Crystal & Symmetry & Case & Method & Remark & Result \\
\hline
a-Se-S-Ge (38 at.% S and 13 at.% Ge, balance Se) & - & - & ML-r²SCAN+rVV10 & a learned potential made the glass & Young's modulus 11 GPa \\
(001)-oriented CrSbO₃ surface & Pnma, #62 & - & ML-r²SCAN+U & - & surface energy 0.6 J/m² \\
(100)-oriented Hg₃CuS₄ surface & P4₂/m, #84 & - & ML-r2SCAN meta-GGA & - & work function 5.4 eV \\
Zn2NiIr2Pt & F-43m & (111) surface & ML-RPBE & - & adsorption energy of H by RPBE -0.5 eV \\